Ge3MnO4 (Pm-3m) / ML-r2SCAN+U / estimated band gap 1.18 eV
LaFeNiGe₂ (I4̄m2, tetragonal) / ML-r2SCAN meta-GGA / estimated band gap 0.00 eV